Calculated results with some random noise added

4H-SiC, Ga_{Si}–Be_{Si} pair / approximate hybrid DFT (HSE06) / pairing energy (> 0 is attractive) for Be_{Si}^× + Ga_{Si}′ → (Be_{Si}-Ga_{Si})′: 0.02 eV
monoclinic HfO2 [P2_1/c], V_{Hf}–Zr_{Hf} pair / approximate hybrid DFT (HSE06) (remark: the host may rearrange around Zr_Hf–v_Hf(0); the host may rearrange around v_Hf(0)) / pairing energy (> 0 is attractive) for Zr_{Hf}^× + V_{Hf}^× → (Zr_{Hf}-V_{Hf})^×: 0.36 eV
alpha-quartz SiO2, K_{i}–C_{O} pair / approximate hybrid DFT (HSE06) (remark: C_O–K_i(+3) may not be converged; the host may rearrange around C_O–K_i(+3)) / pairing energy (> 0 is attractive) for C_{O}^•• + K_{i}^• → (C_{O}-K_{i})^•••: -1.08 eV
alpha-Al2O3 [R-3c], V_{Al}–F_{O} pair / approximate hybrid DFT (HSE06) (remark: F_O–v_Al(+3) can rearrange into a lower defect; the host may rearrange around F_O–v_Al(+3); v_Al(+2) can rearrange into a lower defect; the host may rearrange around v_Al(+2); v_Al can rearrange into a lower defect) / pairing energy (> 0 is attractive) for F_{O}^• + V_{Al}^•• → (F_{O}-V_{Al})^•••: 0.47 eV
zincblende GaAs, Si_{Ga}–Si_{Ga} pair / approximate hybrid DFT (HSE06) / pairing energy (> 0 is attractive) for Si_{Ga}^• + Si_{Ga}^• → (Si_{Ga}-Si_{Ga})^••: -0.22 eV
monoclinic ZrO2, Y_{Zr}–Si_{Zr} pair / approximate hybrid DFT (HSE06) / pairing energy (> 0 is attractive) for Si_{Zr}^• + Y_{Zr}′ → (Si_{Zr}-Y_{Zr})^×: 0.04 eV
alpha-GaN, C_{Ga}–C_{Ga} pair / approximate hybrid DFT (HSE06) / pairing energy (> 0 is attractive) for C_{Ga}^• + C_{Ga}^• + e⁻ → (C_{Ga}-C_{Ga})^•: 1.52 eV